Crystal	Symmetry	Case	Method	Remark	Result
Zn2ZrO4	P4322	Zr vacancy, in the growth that favours it most	ML-r2SCAN with HSE06 band edges	further charges may be stable	formation energy for E_F in the middle of the band gap 3.85 eV
Be4Se3S	Pmn21	F on S's site, in the growth that favours it most	ML-r2SCAN+rVV10 with HSE06 band edges	further charges may be stable	formation energy for E_F in the middle of the band gap 2.02 eV
Al2GeO4F2	Pnma	interstitial Br, in the growth that favours it most	ML-r2SCAN with HSE06 band edges	further charges may be stable	formation energy for E_F in the middle of the band gap 6.95 eV
As2STe2	R-3m	H_i defect	an ML model of the study of a defect (r2SCAN+rVV10, against HSE06's band edges)	further charges may be stable	defect formation enthalpy at mid-gap E_F under the growth conditions most favourable to the defect 1.40 eV
Al7N8Y	Cm	Mg_Y defect	an ML model of the study of a defect (r2SCAN, against HSE06's band edges, with one trapped carrier's self-interaction removed)	further charges may be stable	defect formation enthalpy at mid-gap E_F under the growth conditions most favourable to the defect -1.17 eV
BaAl2Se4	I-4	Al vacancy, in the growth that favours it most	ML-r2SCAN with HSE06 band edges	further charges may be stable	formation energy for E_F in the middle of the band gap 1.46 eV
ordered CuAlTe0.5Se1.5	C2	Rh_Cu defect, in the growth that favours it most	ML-r2SCAN with HSE06 band edges	further charges may be stable	formation energy for E_F in the middle of the band gap 1.94 eV
AlAuLa2Se5	Cmc2_1	Va_Se defect, in the growth that favours it most	ML-r2SCAN with HSE06 band edges	further charges may be stable	formation energy for E_F in the middle of the band gap 1.58 eV
Mg32S6Se25Te	R3m	Li_i defect	an ML model of the study of a defect (r2SCAN+rVV10, against HSE06's band edges)	further charges may be stable	defect formation enthalpy at mid-gap E_F under the growth conditions most favourable to the defect -0.37 eV
Ag2GeHgSe2Te2	C2	Zn_i defect	an ML model of the study of a defect (r2SCAN+rVV10, against HSE06's band edges)	further charges may be stable	defect formation enthalpy at mid-gap E_F under the growth conditions most favourable to the defect 1.33 eV
Al7Se10	R32	Va_Se defect, in the growth that favours it most	ML-r2SCAN+rVV10 with HSE06 band edges	further charges may be stable	formation energy for E_F in the middle of the band gap 1.68 eV
ErLiSe2	R-3m	I_Se defect, in the growth that favours it most	ML-r2SCAN+rVV10 with HSE06 band edges	further charges may be stable	formation energy for E_F in the middle of the band gap 0.03 eV